# Predictions of a model fitted to DFT for real and hypothetical materials

At the ML-r2SCAN+rVV10 level, amorphous Si61P14Y13Ca12 oxide (remark: a learned potential made the glass) shows a formation energy E_f of -3.1 eV/atom.
At the ML-r2SCAN+rVV10 level, a-SiO₂-Al₂O₃-B₂O₃ (molar ratio 90.1:4.9:4.9) (remark: a learned potential made the glass) shows a formation energy E_f of -2.9 eV/atom.
According to ML-r2SCAN meta-GGA, Fe₆₂Al₂₄Zr₁₄ metallic glass (remark: a learned potential made the glass) has a formation energy E_f of -0.1 eV/atom.
At the ML-r2SCAN+rVV10 level, Sr₇₃Si₁₈Ga₉ metallic glass (remark: a learned potential made the glass) shows a formation energy E_f of -0.2 eV/atom.
According to ML-r2SCAN+rVV10, amorphous In₂O₃/Ga₂O₃-doped SnO₂ (13.5 mol% In₂O₃ and 9.2 mol% Ga₂O₃) (remark: a learned potential made the glass) has a formation energy E_f of -1.8 eV/atom.
At the ML-r2SCAN+rVV10 level, a-TeO₂-La₂O₃-Ga₂O₃ (molar ratio 78:15.2:6.7) (remark: a learned potential made the glass) shows a formation energy E_f of -1.8 eV/atom.
According to ML-r2SCAN meta-GGA, amorphous W46Ca42Mo12 (remark: a learned potential made the glass) has a formation energy E_f of 0.4 eV/atom.
According to ML-r2SCAN meta-GGA, amorphous Co40Fe42Y18 (remark: a learned potential made the glass) has a formation energy E_f of 0.0 eV/atom.